Formula, Symmetry, Method, Interband ε_2 at 3 eV
La4SnSbSe2, "P2/m, #10", ML-r2SCAN+rVV10, 8
AsSe, "Pmma, #51", ML-r2SCAN+rVV10, 6.3
Sr12GeAs3N4, Pm, ML-DFT (r2SCAN), 6.4
Ca4AlSi3, "P1, #1", ML-DFT (r2SCAN), 13